# Estimates from a network trained on simulations for materials that may not exist (not simulated directly)

With ML-DFT (r2SCAN), we obtain for Y2Mn3Al9 (Cmcm) a DOS at E_F with SOC of 0.379 per eV per atom. With ML-r2SCAN+rVV10, we obtain for the InSe(0001) (P6_3/mmc)/BaGeF6(10-10) interface an interfacial dipole energy of -0.01 eV.